Ti2AsSe2 (2L) | ML-r²SCAN+rVV10 (remark: this method failed a lab check) | work of separation 0.373 J/m²